These calculated values have been blurred a little, so none is exact

With approximate HSE06, we obtain for S on O's site next to W on Hf's site in monoclinic HfO2 (remark: some electrons of S_O–W_Hf(-4) may be the host's own; some electrons of W_Hf(-3) may be the host's own; a level of S_O–W_Hf may be missing) a binding energy evaluated at the conduction band's bottom of 1.59 eV.

Calculations on the nearest-neighbour pair of Li occupying one Al site and one B atom in place of a host Al atom in wurtzite AlN with approximate HSE06 yield a transition level above valence band (0/-1) of 1.53 eV.

Calculations on the Ga monovacancy paired with one Ca atom in place of a host Ga atom at nearest-neighbour distance in hexagonal GaN with approximate HSE06 (remark: the host may rearrange around Ca_Ga–v_Ga(-1); Ca_Ga–v_Ga can rearrange into a lower defect) yield a binding energy for Ca_Ga(-1) + v_Ga(0) → Ca_Ga–v_Ga(-1) of 0.57 eV.

Calculations on Y replacing a Hf atom paired with a missing O atom in zircon-type HfSiO4 with approximate HSE06 (remark: some electrons of v_O(-3) may be the host's own) yield a binding energy evaluated at the conduction band's bottom of -1.85 eV.

Calculations on the Al_Ga-V_Ga complex in monoclinic Ga2O3 with approximate HSE06 (remark: Al_Ga–v_Ga can rearrange into a lower defect) yield a ε(0/-1) referenced to the valence band edge of 1.33 eV.

Calculations on Mg occupying one Ti site as a nearest neighbour of a vacant O site in anatase TiO2 with approximate HSE06 (remark: Mg_Ti–v_O(+2) is lower with its parts further apart; the host may rearrange around Mg_Ti–v_O(+2)) yield a reaction energy gain for Mg_Ti(0) + v_O(+2) → Mg_Ti–v_O(+2) of 0.45 eV.

Calculations on O on C's site next to a vacancy of C in 3C-SiC with approximate HSE06 yield a binding energy (positive if they attract) (Fermi level at the conduction band's bottom) of 2.44 eV.

Calculations on the 0 state of the N interstitial in diamond (unpaired electrons: 1) with approximate r2SCAN yield a migration energy (in all three dimensions) of 1.18 eV.